Machine-learning estimates, not calculations

compound	space group	case	functional	result
rhombohedral LaAlO3	-	N_O-Ti_La pair	ML-predicted HSE06	association energy for N_O(+4) + Ti_La(+2) → N_O–Ti_La(+6) 0.53 eV
hexagonal BN	-	complex of the N-on-B substitution and substitutional Ti on the B site at nearest-neighbour separation	ML-estimated HSE06	fixed-charge binding energy for N_B(0) + Ti_B(+1) → N_B–Ti_B(+1) 1.03 eV
diamond-cubic Ge	Fd-3m	As substituting for Ge paired with a Cu interstitial	surrogate HSE06	binding energy (positive if they attract) (Fermi level at mid-gap) -0.3 eV
4H-SiC	-	Pt occupying one Si site next to one Cu atom in an interstitial position	ML-HSE06	binding energy (positive if they attract) (Fermi level at the conduction band's bottom) 1.2 eV
2H-MoS2	P63/mmc	Re substituting for Mo in the first coordination shell of the Co interstitial	ML-predicted HSE06	binding energy evaluated at the conduction band's bottom 0.3 eV
bixbyite In2O3	-	complex of a lithium interstitial and an extra, interstitial sodium atom	estimated HSE06	binding energy (positive if they attract) (between neutral defects) -0.21 eV
zinc-blende AlAs	F-43m	complex of Hf substituting for Al and In in place of one Al atom	ML-HSE06	binding energy (positive if they attract) (Hf_Al(+1) + In_Al(0) → Hf_Al–In_Al(+1)) 0.03 eV
α-quartz SiO2	-	Nb substituting for Si next to C on the O sublattice	ML-estimated HSE06	binding energy of the 0 complex 2.28 eV
α-Al2O3	-	Mn_Al-Zn_Al complex	ML-HSE06	reaction energy gain for Mn_Al(0) + Zn_Al(-1) → Mn_Al–Zn_Al(-1) 0.18 eV
silicon	-	Fe_i-Si_i complex	surrogate HSE06	charge-neutral pair binding energy 1.55 eV
monoclinic ZrO2	P21/c	Ta at a site normally held by Zr directly beside an extra Li atom between lattice sites	estimated HSE06	binding energy for Ta_Zr(+1) + Li_i(+1) → Ta_Zr–Li_i(+2) -0.09 eV
HfZrO4	Pc	vacancy on the hafnium site next to an iron interstitial, an ordered alloy	ML-estimated HSE06	fixed-charge binding energy for v_Hf(-4) + Fe_i(+3) → v_Hf–Fe_i(-1) 4.82 eV
cubic GaP	-	Ag-on-Ga substitution and Mg occupying one Ga site side by side	ML-HSE06	E_B (neutral) 0.26 eV
β-Si3N4	-	nearest-neighbor pair of substitutional tin on the silicon sublattice and sodium replacing a silicon atom	estimated HSE06	association energy for Na_Si(-2) + Sn_Si(0) → Na_Si–Sn_Si(-2) 0.18 eV
hexagonal GeO2	-	nitrogen substituting for oxygen next to substitutional sodium on the germanium sublattice	ML-predicted HSE06	pair binding energy at total charge -3 0.01 eV
CaF2	Fm-3m	B_Ca-V_Ca complex	estimated HSE06	binding energy (positive if they attract) (between neutral defects) 7.13 eV
β-Ga2O3	-	S at a site normally held by O with P at a site normally held by O as its nearest neighbour	ML-estimated HSE06	energy lowering upon pairing, P_O(+1) + S_O(0) → P_O–S_O(+1) 0.81 eV
anatase TiO2	-	complex of a B_Ti substitution and carbon in place of one oxygen atom	surrogate HSE06	charge-neutral pair binding energy 3.96 eV
wurtzite ZnO	-	nearest-neighbor pair of interstitial Zn and substitutional Mo on the Zn sublattice	ML-HSE06	reaction energy gain for Mo_Zn(+2) + Zn_i(+2) → Mo_Zn–Zn_i(+4) -1.7 eV
2H-WSe2	-	vacancy of Se next to interstitial Li	surrogate HSE06	association energy for v_Se(-1) + Li_i(+1) → v_Se–Li_i(0) 0.85 eV
zinc-blende SiGe	F-43m	substitutional B on the Si site next to one Fe atom in place of a host Si atom, an ordered alloy	surrogate HSE06	binding energy (attraction positive) for B_Si(-1) + Fe_Si(+1) + h⁺ → B_Si–Fe_Si(+1) 0.3 eV
orthorhombic Si2N2O	-	As atom occupying a N site next to substitutional B on the Si sublattice	surrogate HSE06	pair binding energy for a Fermi level at the conduction band's bottom 0.2 eV
In0.5Ga0.5As, with In and Ga in alternate (001) planes (the real alloy is mostly random)	-	Na on In's site next to interstitial As	surrogate HSE06	binding energy (positive if they attract) (Na_In(-1) + As_i(+2) → Na_In–As_i(+1)) 1.82 eV
zinc-blende ZnS	F-43m	selenium in place of one sulfur atom paired with a Sn_Zn substitution	ML-predicted HSE06	binding energy of the neutral pair 0.32 eV
zircon, ZrSiO4	-	W occupying one Si site directly beside a single N interstitial	surrogate HSE06	pair binding energy (W_Si(+2) + N_i(+1) → W_Si–N_i(+3)) -0.53 eV
wurtzite GaN	P63mc	complex of a N atom occupying a Ga site and a Na interstitial	ML-estimated HSE06	binding energy (positive if they attract) (N_Ga(-1) + Na_i(+1) + 2 e⁻ → N_Ga–Na_i(-2)) 1.66 eV
HfO2	Pca21	Nb on the Hf sublattice with an interstitial O atom as its nearest neighbour	surrogate HSE06	binding energy (positive if they attract) (Fermi level at the conduction band's bottom) -0.18 eV
litharge-type SnO	-	first-neighbour pair formed by the Sr-on-Sn substitution and the Na-on-Sn substitution	ML-HSE06	binding energy of the 0 complex 0.16 eV
cubic Y2O3	Ia-3	Zn replacing an Y atom beside a S_O substitution	estimated HSE06	complex binding energy, S_O(+4) + Zn_Y(+1) → S_O–Zn_Y(+5) 2.43 eV
tetragonal SrTiO3	-	Sn on Ti's site next to Ta on Sr's site	ML-predicted HSE06	complex binding energy with E_F at mid-gap 0.01 eV
hexagonal La2O3	-	extra, interstitial Li atom beside interstitial Cl	estimated HSE06	equilibrium binding energy at mid-gap 0.4 eV
rutile SnO2	P42/mnm	complex of a magnesium atom occupying a tin site and nitrogen at an oxygen site	surrogate HSE06	complex binding energy, Mg_Sn(-1) + N_O(+4) → Mg_Sn–N_O(+3) 4.15 eV